Formula & Theory & Remark & n-type barrier height [eV] \\
\hline
trigonal TiSe2(0001) on an orthorhombic SrN6(001) substrate & ML-r²SCAN+rVV10 with HSE06 band edges & this method failed a lab check & 3.0 \\
Pm-3m VIr3(110) on Fd-3m Bi2Sn2O7(110) & ML-r²SCAN+rVV10 with HSE06 band edges & this method failed a lab check & 0.9 \\
tetragonal TaAs(101) on a trigonal SrMg2Sb2(0001) substrate & ML-r²SCAN+rVV10 with HSE06 band edges & this method failed a lab check & 0.5 \\
P-6m2 WC(10-10) on I-42d ZnSiAs2(101) & ML-r²SCAN+rVV10 with HSE06 band edges & this method failed a lab check & 1.1 \\
Fm-3m Al(110) on Pna21 ZnCl2(010) & ML-r²SCAN+rVV10 with HSE06 band edges & this method failed a lab check & 1.7 \\
cubic Ba3SnO(111) on a tetragonal WO3(001) substrate & ML-r²SCAN+rVV10 with HSE06 band edges & this method failed a lab check & -0.8 \\
cubic Al(100) on a hexagonal BaNiO3(10-10) substrate & ML-r²SCAN+rVV10 with HSE06 band edges & this method failed a lab check & 0.6 \\
cubic YZn(110) on a tetragonal CuBS2(101) substrate, lattice match 3 & ML-r²SCAN+rVV10 with HSE06 band edges & this method failed a lab check & 1.2 \\
cubic Ag(111) on a tetragonal Ba4As2O(101) substrate & ML-r²SCAN+rVV10 with HSE06 band edges & this method failed a lab check & 0.4 \\
cubic NbN(100) on a tetragonal CuInTe2(110) substrate & ML-r²SCAN+rVV10 with HSE06 band edges & this method failed a lab check & 0.5 \\
tetragonal CuAu(101) on a cubic BAs(111)B substrate, lattice match 2 & ML-r²SCAN+rVV10 with HSE06 band edges & this method failed a lab check & 1.5 \\
Fm-3m Ag(100) on I-42d MgSiAs2(101) & ML-r²SCAN+rVV10 with HSE06 band edges & this method failed a lab check & 0.9 \\
Fm-3m ScS(100) on I4/mmm Ba2ZnN2(001) & ML-r²SCAN+rVV10 with HSE06 band edges & this method failed a lab check & 0.1 \\
monoclinic Ni3Sn4(001) on a cubic MgSe(100) substrate & ML-r²SCAN+rVV10 with HSE06 band edges & this method failed a lab check & 0.8 \\
orthorhombic Ni2Si(001) on a monoclinic AlGa3N4(010) [wurtzite (11-20)] substrate & ML-r²SCAN+rVV10 with HSE06 band edges & this method failed a lab check & 1.5 \\
tetragonal NbRu(111) on a hexagonal AlN(0001)B substrate, lattice match 2 & ML-r²SCAN+rVV10 with HSE06 band edges & this method failed a lab check & 2.2 \\